Estimates for ideal, clean interfaces

Crystal  Functional  Remark  Work of separation [J/m²]
P6$_3$/mmc Ti$_3$Al(10$\bar{1}$0)/C2/m Sr$_2$Ru$_3$O$_{10}$(10$\bar{1}$)  ML-estimated r²SCAN+rVV10  -  6.73
Pnma ZrGe(010)/Pnma YAlO$_3$(001)  ML-estimated r²SCAN+rVV10  this method failed a lab check: work of separation  2.13
Fmmm Cs$_2$P$_3$(111)/P$\bar{3}$m1 Mg$_3$Sb$_2$(10$\bar{1}$1)  ML-estimated r²SCAN+rVV10  -  0.43
P6/mmm ThNi$_2$(10$\bar{1}$0)/Pnma CaSnO$_3$(001)  ML-estimated r²SCAN+rVV10  this method failed a lab check: work of separation  3.33
P6$_3$/mmc Zn(0001)/Pnma Sr$_2$Ge(001)  ML-estimated r²SCAN+rVV10  this method failed a lab check: work of separation  1.33
P6$_3$/mcm Ti$_5$Si$_3$(10$\bar{1}$1)/P6$_3$mc MgTe(11$\bar{2}$0)  ML-estimated r²SCAN+rVV10  this method failed a lab check: work of separation  1.39
Im$\bar{3}$m Cs(111)/Fm$\bar{3}$m Au(110)  ML-estimated r²SCAN+rVV10  -  1.3
Cmcm ZrSi$_2$(001)/Fd$\bar{3}$m Ge(100)  ML-estimated r²SCAN+rVV10  this method failed a lab check: work of separation  1.61